Estimates for ideal, clean interfaces

According to ML-r2SCAN+rVV10, I4mm BaSrTi2O6(110) [perovskite (100)] on F-43m ZnS(110) has a work of interfacial separation of 0.59 J/m².

At the ML-r2SCAN+rVV10 level, zinc selenide (110) [F-43m]/calcium iodide (0001) [P-3m1] shows a work of interfacial separation of 0.17 J/m².

At the ML-r2SCAN+rVV10 level, holmium (0001) [P63/mmc]/barium hexafluorotitanate (11-20) [R-3m] (remark: this method failed a lab check: work of separation) shows a work of interfacial separation of 1.86 J/m².

According to ML-r2SCAN+rVV10, tantalum phosphide (101) [I41md]/nickel (111) [Fm-3m] has a work of interfacial separation of 4.04 J/m².